Rough figures, taken from calculations and perturbed at random.

Checked the approximate r2SCAN (VASP, relaxed, force limit: 0.01) E_seg relative to the bulk for the P-on-Si defect in atomic layer 5 (site 1, next to 4 Si atoms) of the Si/amorphous Ti0.33Si0.67 junction, sample 1 and got about -0.34 eV.
Approximate r2SCAN (VASP, relaxed, k points: 3) E_seg relative to the bulk for the B_Si impurity at film site 1 in wide sample 4 of the Si/a-Ti0.50Si0.50 interface (local coordination 2 Ti + 4 Si): -1.1 eV.
In approximate HSE06 + SOC, the E_seg relative to the bulk associated with P for Si in the film (site 4, with 6 Ni as neighbours) at a contact of amorphous Ni0.50Si0.50 on Si, sample 2 is about -0.43 eV.
The short answer is that the approximate r2SCAN (VASP, relaxed) E_seg relative to the bulk for the Se-on-Si defect in atomic layer 2 (site 1, next to 4 Si atoms) of the Si/amorphous Ti0.33Si0.67 junction, sample 1 is about -0.9 eV.
For the B-on-Si defect in atomic layer 3 (site 1, next to 4 Si atoms) of the Si/amorphous Ti0.50Si0.50 junction, sample 26, we find the approximate r2SCAN (Ansatz, on VASP's structure, k points: 4) E_seg relative to the bulk to be about -0.96 eV.
Checked the approximate r2SCAN (VASP, relaxed, force limit: 0.01) E_seg relative to the bulk for the phosphorus impurity occupying germanium site 4 in plane 3, surrounded by 3 Ge and 1 Si, at an amorphous Ti0.50(Si,Ge)0.50 contact on Si0.5Ge0.5 (sample 4) and got about -0.17 eV.
For the E_seg relative to the bulk for the As-doped a-Ti0.50Si0.50/Si contact (wide-cell sample 10, dopant on Si site 1 in plane 4, with 4 Si neighbors), the approximate r2SCAN (VASP, relaxed) value is -0.99 eV.
With approximate r2SCAN (Ansatz, unrelaxed, k points: 2), the E_seg relative to the bulk for a substitutional phosphorus impurity at the a-Ti0.33(Si,Ge)0.67-on-Si0.5Ge0.5 contact (sample 2, atomic plane 1, Si site 1, first shell of 2 Ge and 2 Si) is -0.68 eV.
Result for P for Ge in plane 2 (site 2, with 4 Ge as neighbours) at a contact of amorphous Ti0.50Ge0.50 on Ge, sample 1, approximate HSE06 (Ansatz, unrelaxed) level, E_seg relative to the bulk: -0.18 eV.
This section concerns substitutional Se on Ge site 7 of plane 4, with 1 Ge and 3 Si nearest neighbors, in wide sample 3 of an amorphous Ti0.50(Si,Ge)0.50 contact to Si0.5Ge0.5, whose E_seg relative to the bulk in approximate HSE06 + SOC is about -1.6 eV.
